Neural-network predictions

Q: What does ML-DFT (r2SCAN) give for Bi2 Tm1 Y1 (space group I41/amd, tetragonal) (remark: probably metallic, and in good metals electrons carry most of the heat)?
A: The κL,min is 0.425 W/mK.

Task: estimate the ML-DFT (r2SCAN) result for Be1 In1 S7 Sc3 (space group P63, hexagonal).
Answer: κL,min 0.95 W/mK

Task: estimate the ML-DFT (r2SCAN) result for C14H10CdN2O5 (space group P-1).
Answer: κL,min 0.98 W/mK

Q: What does ML-DFT (r2SCAN) give for La2 Mg4 Rh1 S1 (space group P-43m, cubic) (remark: probably metallic, and in good metals electrons carry most of the heat)?
A: The κL,min is 0.602 W/mK.

Task: estimate the ML-DFT (r2SCAN) result for Ca1 Ge3 Mg4 (space group P4/mmm, tetragonal) (remark: probably metallic, and in good metals electrons carry most of the heat).
Answer: κL,min 0.88 W/mK

Task: estimate the ML-DFT (r2SCAN) result for N1 Re1 Ti2 Y1 (space group P4/mmm, tetragonal) (remark: probably metallic, and in good metals electrons carry most of the heat).
Answer: κL,min 1.08 W/mK

Task: estimate the ML-DFT (r2SCAN) result for Sc1 Si1 Ti1 (space group P4/nmm, tetragonal) (remark: probably metallic, and in good metals electrons carry most of the heat).
Answer: κL,min 1.23 W/mK

Task: estimate the ML-DFT (r2SCAN) result for Ru3PtAl4 (space group Pmmm) (remark: probably metallic, and in good metals electrons carry most of the heat).
Answer: κL,min 1.35 W/mK

Task: estimate the ML-DFT (r2SCAN) result for O6 Sb1 Sr1 Ta1 (space group P312, trigonal).
Answer: κL,min 0.99 W/mK

Q: What does ML-r2SCAN+rVV10 give for Ag4 Te4 Zr1 (space group I-42m, tetragonal)?
A: The κL,min is 0.350 W/mK.

Q: What does ML-DFT (r2SCAN) give for O5 Si1 Sr3 (space group I4/mcm, tetragonal)?
A: The κL,min is 1.22 W/mK.

Task: estimate the ML-r2SCAN+rVV10 result for Ag1 Cs2 Ta1 Te4 (space group C2, monoclinic).
Answer: κL,min 0.200 W/mK

Q: What does ML-DFT (r2SCAN) give for Ba3 Ga1 Rh1 Sn1 Zn2 (space group P21/m, monoclinic) (remark: probably metallic, and in good metals electrons carry most of the heat)?
A: The κL,min is 0.353 W/mK.

Task: estimate the ML-DFT (r2SCAN) result for Hf3AlB2 (space group P63/mmc) (remark: probably metallic, and in good metals electrons carry most of the heat).
Answer: κL,min 1.04 W/mK

Task: estimate the ML-DFT (r2SCAN) result for B4 Co1 (space group P4/mbm, tetragonal) (remark: probably metallic, and in good metals electrons carry most of the heat).
Answer: κL,min 3.07 W/mK

Task: estimate the ML-DFT (r2SCAN) result for Nb1 O7 Tm3 (space group Cmcm, orthorhombic).
Answer: κL,min 1.31 W/mK

Q: What does ML-DFT (r2SCAN) give for Cr2 Pt9 Ti1 (space group P4/mmm, tetragonal) (remark: probably metallic, and in good metals electrons carry most of the heat)?
A: The κL,min is 0.86 W/mK.

Task: estimate the ML-DFT (r2SCAN) result for Ag1 Pd1 Sc2 Zn1 (space group P4mm, tetragonal) (remark: probably metallic, and in good metals electrons carry most of the heat).
Answer: κL,min 0.779 W/mK

Q: What does ML-DFT (r2SCAN) give for Sr2NdCu2GaO7 (space group Ima2)?
A: The κL,min is 1.22 W/mK.

Q: What does ML-DFT (r2SCAN) give for Ba1 F1 Fe1 Sb1 (space group P4/nmm, tetragonal)?
A: The κL,min is 0.570 W/mK.

Task: estimate the ML-DFT (r2SCAN) result for Ag1 Au1 Ca1 Mg1 (space group F-43m, cubic) (remark: probably metallic, and in good metals electrons carry most of the heat).
Answer: κL,min 0.449 W/mK

Q: What does ML-DFT (r2SCAN) give for ZrCoSn (space group Pnma) (remark: probably metallic, and in good metals electrons carry most of the heat)?
A: The κL,min is 0.806 W/mK.

Task: estimate the ML-r2SCAN+rVV10 result for La6 Sb2 Se3 Te1 (space group C2/m, monoclinic) (remark: probably metallic, and in good metals electrons carry most of the heat).
Answer: κL,min 0.496 W/mK

Q: What does ML-DFT (r2SCAN) give for F1 O3 Rb1 Si1 Sr1 (space group P-6m2, hexagonal)?
A: The κL,min is 0.98 W/mK.